Surrogate-model predictions

According to estimated r²SCAN+rVV10, ZnPdF<sub>6</sub>(01-12) [R-3] deposited on BaSb<sub>2</sub>O<sub>6</sub>(10-11) [P-31m] has a W<sub>sep</sub> of 0.58 J m⁻². According to estimated r²SCAN+rVV10, NdSe<sub>2</sub>(100) [P2<sub>1</sub>/c] deposited on AlInP<sub>2</sub>(112) [P-4m2] [zincblende (110)] has a W<sub>sep</sub> of 0.61 J m⁻².